Surrogate-model predictions

cubic ScNi₂(100)/cubic Mo₃Al₂C(100) interface
functional: ML-estimated r2SCAN+rVV10
W_sep: 4.32 J m-2

cubic NbIr₃(100)/trigonal Ni₂In₃(0001) interface
functional: ML-estimated r2SCAN+rVV10
W_sep: 3.46 J m-2

cubic CoGa(110)/monoclinic Ba₃As₁₄(010) interface
functional: ML-estimated r2SCAN+rVV10
remark: this method failed a lab check: work of separation
W_sep: 1.34 J m-2

P6/mmm YCu5(10-10) on Fm-3m Fe3Al(100)
functional: ML-estimated r2SCAN+rVV10
W_sep: 3.31 J m-2

P42/mnm RuO2(101) on Fm-3m LaH2(111)
functional: ML-estimated r2SCAN+rVV10
W_sep: 3.79 J m-2

orthorhombic BiInO₃(100)/cubic BaO(100) interface
functional: ML-estimated r2SCAN+rVV10
W_sep: 0.8 J m-2

tetragonal CuGaSe₂(101)/trigonal Tm₂O₂S(0001) interface
functional: ML-estimated r2SCAN+rVV10
W_sep: 0.44 J m-2

cubic Pd(111)/cubic Ca(100) interface
functional: ML-estimated r2SCAN+rVV10
W_sep: 3.19 J m-2

cubic Ag(111)/rhombohedral SrSn₂As₂(0001) interface
functional: ML-estimated r2SCAN+rVV10
W_sep: 0.98 J m-2

cubic LiI(100)/cubic BN(110) interface
functional: ML-estimated r2SCAN+rVV10
W_sep: 0.26 J m-2

P4/mmm CoPt(100) on P4/nmm CuMnAs(100)
functional: ML-estimated r2SCAN+rVV10
W_sep: 3.57 J m-2

cubic Al(111)/cubic ErAs(100) interface
functional: ML-estimated r2SCAN+rVV10
W_sep: 1.12 J m-2